Predictions of a model fitted to DFT for materials that may not exist (not calculations)

Crystal  Space group  System  Method  Remark  Result
orthorhombic Au5 Mn1 Si6  Immm, no. 71  -  ML-r2SCAN meta-GGA  -  plasma frequency ωp 4.06 eV
orthorhombic SiSe₂ (100) on a tetragonal CdZnTe₂ (100) [zincblende (110)] substrate  -  -  ML-r²SCAN+rVV10  this method failed a lab check  work of separation 0.13 J/m^2
tetragonal Ca2 Cd1 O1 W1  P4/mmm, no. 123  -  ML-r2SCAN meta-GGA  -  heat of formation -1.01 eV per atom
(20-1)-oriented monoclinic Ag1 Ni1 Zn4 surface  C2/m, no. 12  -  an ML model of the study of adsorption in HSE06+D4 (starting from r²SCAN+rVV10's structures)  -  HSE06-D4 Ead of H -0.20 eV
triclinic O4 Rb2 Te1  P-1, no. 2  -  ML-r2SCAN meta-GGA  -  shear modulus of elasticity 10.1 GPa
Ba7La2Ir2O16  R-3  -  ML-r2SCAN meta-GGA  -  shear modulus of elasticity 38.2 GPa
Sr3LaY6Hf2In12  Amm2  (100) surface  ML-RPBE  -  C adsorption energy (RPBE) 2.18 eV
(20-1)-oriented monoclinic Ag1 Ge1 P3 Si1 surface  Cm, no. 8  -  an ML model of the study of adsorption in HSE06 (starting from r²SCAN's structures)  -  adsorption energy E_ads of CO calculated with the HSE06 hybrid functional -0.53 eV
triclinic Ca2 O12 Si3 Sr4  P1, no. 1  -  ML-r2SCAN meta-GGA  -  electronic contribution to the dielectric constant from r2SCAN 2.98
InP₀.₅₆₂₅As₀.₄₃₇₅–InAs heterointerface grown on GaSb(001)  -  -  ML-HSE06 with spin–orbit coupling  this method failed a lab check  VBO (InAs₀.₄₃₇₅P₀.₅₆₂₅ − InAs) -0.12 eV
TaGe₂ contact to AlAs (110)  -  -  ML-r2SCAN meta-GGA  -  interfacial energy per unit area (γ_int) 1.32 J/m^2
non-crystalline Hf₀.₄₄Sb₀.₁₁S₀.₄₅  -  -  ML-r²SCAN+rVV10  a learned potential made the glass  mass density (ρ) 9.16 g/cc
periclase (MgO)  -  Al incorporated on the Mg sublattice (Al_Mg)  ML-PBE0  further charges may be stable  (+/0) donor level above the valence band 7.20 eV
orthorhombic Mg1 Pt1 Zn1  Pnma, no. 62  -  ML-r2SCAN meta-GGA  -  plasma frequency ωp 6.10 eV
(0001)-oriented trigonal Bi4 Ga2 O9 surface  P-3c1, no. 165  -  ML-r²SCAN+rVV10  -  ionization potential (IP) 4.26 eV
tetragonal B2 Fe1 Mn1 Ni2  P-42m, no. 111  -  ML-r2SCAN meta-GGA  -  predicted VBM–CBM gap 0.00 eV
ZrPd4Au4  I4/mmm  (210) surface  ML-r2SCAN meta-GGA  -  work function φ 4.73 eV
Zn₃Au/a-HfO₂, interfacial oxygen 7 nm⁻²  -  -  ML-r2SCAN meta-GGA  a learned potential made the glass  unrelaxed interfacial separation energy per unit area 3.67 J/m^2
AuSb₂ contact to Si (111), with segregated Be  -  -  ML-r2SCAN meta-GGA  -  interfacial energy per unit area (γ_int) 0.64 J/m^2
triclinic O28 Re1 S4 Sb5  P1, no. 1  -  ML-r²SCAN+rVV10  -  hole eff. mass 14.1 m0
(130)-oriented monoclinic Fe4 Mn9 O24 surface  Cm, no. 8  -  ML-r²SCAN+U  -  surface formation energy 1.22 J/m^2
rhombohedral KLaO₂ (0001) on a cubic GaAs (111)A substrate, fit 2  -  -  ML-r²SCAN+rVV10  this method failed a lab check  work of separation 0.27 J/m^2
hexagonal O2 Tc1 Zr1  P-6, no. 174  -  ML-r2SCAN meta-GGA  -  bulk modulus K 219 GPa
non-crystalline Ti₀.₅₁As₀.₁₈Se₀.₃₁  -  -  ML-r²SCAN+rVV10  a learned potential made the glass  mass density (ρ) 4.91 g/cc